Approximate values from a learned model for real and hypothetical materials (not simulated directly):

ML-r2SCAN with HSE06 band edges run on Ta on GaN(0001) (remark: this method failed a lab check) finished: electron barrier = 0.6 eV